Neural-network predictions for materials that may not exist (not calculations):

| Compound | Space group | Case | Method | Result |
|---|---|---|---|---|
| CaCl3CsF18 | P3 | - | ML-DFT-r2SCAN | hole mass 27.4 m_e |
| strontium calcium oxide (Sr2Ca3O5) | Amm2 | carriers: both | ML-HSE06 with spin-orbit coupling where it matters, averaged at 300 K, over all directions | mean hole mass in HSE06 1.50 mₑ |
| sodium rubidium hydride (Na3Rb5H8) | R-3m | - | ML-r2SCAN+rVV10 | hole mass 1.37 m_e |
| potassium sodium calcium iodide (K3NaCa2I8) | P-3m1 | - | ML-DFT-r2SCAN | hole mass 3.09 m_e |
| Ga3SbO6F2 | Cmmm | - | ML-DFT-r2SCAN | hole mass 2.07 m_e |
| strontium indium sulfide (Sr5In2S6) | Pna21 | - | ML-r2SCAN+rVV10 | hole mass 0.64 m_e |
| In2SnO5 | Pnnm | - | ML-DFT-r2SCAN | hole mass 3.4 m_e |
| tin lead tungsten oxide (Sn4PbW3O12) | Im-3m | - | ML-DFT-r2SCAN | hole mass 1.43 m_e |
| rubidium thallium rhodium fluoride (Rb2TlRh3F12) | R-3m | - | ML-DFT-r2SCAN | hole mass 6.4 m_e |
| SrTi(PO4)2 | C2/m | - | ML-DFT-r2SCAN | hole mass 3.04 m_e |
| N2S2Te | C2/m | - | ML-r2SCAN+rVV10 | hole mass 0.96 m_e |
| magnesium cobalt copper oxide (Mg3Co9Cu8O20) | P1 | - | ML-r2SCAN+U | hole mass 6.2 m_e |
| AsBa5Bi3GaP | P21/m | - | ML-r2SCAN+rVV10 | hole mass 0.59 m_e |
| C10H8MnCuO11 | C2/c | - | ML-r2SCAN+rVV10 | hole mass 16.8 m_e |
| rubidium gold phosphide (Rb3AuP2) | R-3c | - | ML-r2SCAN+rVV10 | hole mass 2.57 m_e |
| FrPoH2Ru2Br14 | C2 | - | ML-r2SCAN+rVV10 | hole mass 5.9 m_e |
| scandium copper arsenide (Sc3Cu3As4) | I-43d | - | ML-DFT-r2SCAN | hole mass 1.07 m_e |
| KCeTeSe | R3m | - | ML-r2SCAN+rVV10 | hole mass 17.4 m_e |
| BaAlCuF12 | R3m | - | ML-r2SCAN+rVV10 | hole mass 9.5 m_e |
| Na2LiInF6 | P21/c | - | ML-DFT-r2SCAN | hole mass 14.8 m_e |
| FeSb3O9 | Cc | - | ML-r2SCAN+U | hole mass 5.3 m_e |
| sodium lithium tin fluoride (NaLiSnF6) | P21 | - | ML-r2SCAN+rVV10, averaged at 300 K | mean hole mass 20.1 mₑ |
| C10H8BrNO2 | P-1 | - | ML-r2SCAN+rVV10 | hole mass 7.2 m_e |
| F2IK7O2 | I4/mmm | - | ML-r2SCAN+rVV10 | hole mass 1.89 m_e |
| K2AgP | Cmcm | - | ML-r2SCAN+rVV10 | hole mass 3.01 m_e |
| yttrium niobium bismuth oxide (Y2Nb9BiO27) | C2 | - | ML-DFT-r2SCAN | hole mass 4.4 m_e |
| ScGaS3 | Pnma | - | ML-r2SCAN+rVV10 | hole mass 1.29 m_e |
| Li2GaAlS4 | P-3m1 | - | ML-r2SCAN+U | hole mass 1.24 m_e |
| cadmium iron vanadium oxide (Cd2FeVO6) | P21/m | - | ML-r2SCAN+U | hole mass 3.03 m_e |
| Bi7CrSb24S48 | P1 | - | ML-r2SCAN+rVV10 | hole mass 4.6 m_e |
| O20PtSb12 | I23 | - | ML-r2SCAN, averaged at 300 K, over all directions | mean hole mass 3.6 mₑ |
| GeLi2NiO4 | Pmn21 | - | ML-DFT-r2SCAN | hole mass 10.2 m_e |